Sb<sub>4</sub>TeTh<sub>5</sub> (space group Immm); ML-r²SCAN; Young's modulus: 90 GPa
As<sub>4</sub>Cr<sub>5</sub>Te (space group Immm); ML-r²SCAN+rVV10; Young's modulus: 136 GPa
potassium titanium fluoride KTiF5 (space group Pnma); ML-r²SCAN+rVV10; Young's modulus: 40.9 GPa
Tl2MnBr4 (space group Pbam); ML-r²SCAN+U; Young's modulus: 21.4 GPa